None of the values below was calculated or measured; each is a machine-learned estimate of what the named method would yield. Some random noise has been added.

For Ag on Ge's site next to interstitial Nb in zinc-blende SiGe (F-43m, an ordered alloy), the Eb (energy released on pairing) for neutral pair from neutral constituents at the estimated hybrid DFT (HSE06) level of theory is 2.11 eV.
The trapping energy (energy released when the neutral cluster binds one more neutral interstitial) obtained with estimated hybrid DFT (HSE06) for the Li_i defect trapped by a cluster of four B substituted next to a vacancy in diamond cubic silicon is about 1.8 eV.
Density functional theory with estimated hybrid DFT (HSE06) puts the binding energy E$_{b}$ for neutral pair from neutral constituents (positive means attraction) for a W–Li defect pair (W$_{\mathrm{Si}}$–Li$_{\mathrm{Si}}$) in zinc blende SiGe (an ordered alloy) at about 0.84 eV.
Note that the estimated hybrid DFT (HSE06) total neutral-cluster binding energy for a single BeSeV defect in diamond-cubic germanium (Fd-3m) is 3.4 eV.
Turning to an extra Cr atom between lattice sites trapped by a dopant-vacancy complex of composition Sn2V in diamond-cubic Ge (Fd-3m) (remark: all defects neutral), the estimated hybrid DFT (HSE06) interstitial trapping energy amounts to 2.2 eV.
Estimated hybrid DFT (HSE06) binding energy (positive if they attract) (between neutral defects) for Cd on Si's site next to interstitial Co in diamond cubic Si (Fd-3m): about 1.70 eV.
Turning to a vacancy whose nearest neighbours include one P and three Al in silicon (Si), the estimated hybrid DFT (HSE06) cluster binding energy (isolated neutral vacancy and dopants minus the neutral cluster) amounts to about 4.8 eV.
For one Cl atom in an interstitial position trapped by a monovacancy with three S substituted in its first shell in diamond cubic Si (Fd3̄m, no. 227), estimated hybrid DFT (HSE06) gives the interstitial detachment energy (cost of moving the added interstitial far from the cluster, all species neutral) as 4.04 eV.
